crystal & space group & case & method & result \\
\hline
Al3 Ga3 Ir1 Y1(21$\bar{3}$4) slab & R$\bar{3}$, rhombohedral & - & ML-r²SCAN & meta-GGA (r2SCAN) adsorption energy for *N -1.16 eV \\
Cr1 Li1 Mn1 O4(110) slab & Imma, orthorhombic & - & an ML model of the study of adsorption in HSE06+D4 (starting from r2SCAN's structures) & hydrogen adsorption energy E$_{ads}$ at the HSE06-D4 level -1.49 eV \\
damiaoite (PtIn$_2$) & - & (111) surface plane & an ML model of the study of adsorption in HSE06 (starting from r2SCAN's structures) & nitrogen adsorption energy calculated with the HSE06 hybrid functional 2.23 eV \\
Ga2SiSe & I-42d & (110) surface & an ML model of the study of adsorption in HSE06 (starting from r2SCAN+rVV10's structures) & sulfur adsorption energy calculated with the HSE06 hybrid functional -0.49 eV \\